Estimates, from a fitted model

Table. ML-estimated highest zone-centre phonon frequency [meV].
PdSO$_2$ [R$\bar{3}$m, rhombohedral]: 111
Cd$_3$S$_3$O$_{10}$: 136
CeSbTeSe$_2$ [R$\bar{3}$m, rhombohedral]: 23.6
GeO: 70.7
Ba$_{0.06}$Zr$_{0.94}$O$_2$: 93.1
Ba$_6$YbNdGe$_2$O$_5$: 55.8
Li$_2$NiTe$_2$O$_8$: 98.8
Nd$_2$Hf$_2$NiO$_8$: 94.6
CsHZrO2: 169
Mn(ClO)2: 116
La$_3$Y$_{13}$O$_{24}$: 75.0
Sr$_2$B$_5$S$_9$I [Pnn2, orthorhombic]: 118
H$_4$S$_2$O$_3$: 336
TaTiFeO$_6$ [P4$_2$/mnm, tetragonal]: 107
Sr$_3$FeHO$_4$: 180
GdGe2Sb2: 26.9
TbAl$_6$: 44.0
KNdMo$_2$O$_8$: 114
La$_3$S(BrO$_2$)$_3$: 127
Tm0.09Fe0.91CO3: 181
Li$_8$NiO$_{16}$P$_2$Te$_2$: 123
Ba$_2$CaSO$_6$: 118
Cr2GaSbO6: 92.3
Ir$_{0.776}$I$_{0.194}$Te$_2$: 24.7